Rough figures, taken from calculations and perturbed at random.

At the approximate HSE06 level, the E_CBM - E(+/0) for Be on Si's site next to interstitial O in 4H-SiC (P63mc) (remark: Be_Si–O_i can rearrange into a lower defect; at or just beyond a band edge in HSE06) is about 3.48 eV.
Approximate HSE06 puts the E_CBM - E(-/2-) for a vanadium atom occupying a Si lattice site next to a F atom occupying a C lattice site in 4H-silicon carbide (remark: at or just beyond a band edge in HSE06) at about -0.56 eV.
For reference, the approximate HSE06 E_CBM - E(+/0) for Cuᵢ-Mg_Hf in baddeleyite-type hafnium oxide is about 4.33 eV.
Within the approximate HSE06 approximation, the E_CBM - E(2+/+) for Te_Si-Pt_Si in silicon takes the value 0.96 eV.
The short answer is that the approximate HSE06 E_CBM - E(-/2-) for the Mg_Sn defect in rutile tin dioxide (P4₂/mnm) is 1.65 eV.
